Learned estimates of DFT results for materials that may not exist (not first-principles results):

Q: What does ML-r2SCAN give for the (010) surface plane of Ra2ZnTeO6 [C2/m]?
A: The height of occupied surface states above the valence-band maximum (VBM) is 0.31 eV.

Task: estimate the ML-r2SCAN result for Zr2CrZn [P4/mmm].
Answer: universal anisotropy index (5G_V/GR + KV/KR − 6) 0.7

Task: estimate the ML-r2SCAN result for Mg2Ir2Ga3 [C2/m].
Answer: total DOS at the Fermi energy calculated with SOC 0.33 per eV per atom

Q: What does ML-r2SCAN+rVV10 give for cubic CoSi2(111)/rhombohedral NaLuS2(10-14)?
A: The shortest interfacial contact distance is 2.3 Å.